monoclinic AlPtSnSi [C2/m] by ML-DFT-r2SCAN -> lowest bulk plasmon energy 17.3 eV
HfTi2VO4 [P2/m] by ML-DFT-r2SCAN -> lowest bulk plasmon energy 8.1 eV
rhombohedral GaPdBa₂ [R3m] by ML-r2SCAN+rVV10 -> lowest bulk plasmon energy 6.6 eV
TaMo2Te6 [C2/m] by ML-r2SCAN+rVV10 -> lowest bulk plasmon energy 18.9 eV
TiCuVZn [F-43m] by ML-DFT-r2SCAN -> lowest bulk plasmon energy 14.7 eV
Fe4Pt2Zn3 [P-3m1] by ML-DFT-r2SCAN -> lowest bulk plasmon energy 15.5 eV
Sn3Ir4Al [Pmma] by ML-DFT-r2SCAN -> lowest bulk plasmon energy 18.7 eV
tetragonal PtTa₂Ti [P4₂/mmc] by ML-DFT-r2SCAN -> lowest bulk plasmon energy 17.0 eV
cubic AgSr₂Si [Fm3̄m] by ML-DFT-r2SCAN -> lowest bulk plasmon energy 10.1 eV
Mg11Ga2Cu8Ni2Pd2 [P4/mmm] by ML-DFT-r2SCAN -> lowest bulk plasmon energy 12.7 eV
tetragonal IrCu₄Y₂Ge₃ [P4̄m2] by ML-DFT-r2SCAN -> lowest bulk plasmon energy 15.6 eV
La2Ni3Bi [Fmmm] by ML-DFT-r2SCAN -> lowest bulk plasmon energy 12.0 eV
monoclinic Pd₄Ti₃P₄ [Pm] by ML-DFT-r2SCAN -> lowest bulk plasmon energy 19.6 eV
LaHo4As5 [C2/m] by ML-r2SCAN+rVV10 -> lowest bulk plasmon energy 14.0 eV
rhombohedral Ga₃Nb₄Zr₈Si₃C₆ [R3m] by ML-DFT-r2SCAN -> lowest bulk plasmon energy 18.8 eV
Se2Pd3Cu [P4mm] by ML-DFT-r2SCAN -> lowest bulk plasmon energy 16.2 eV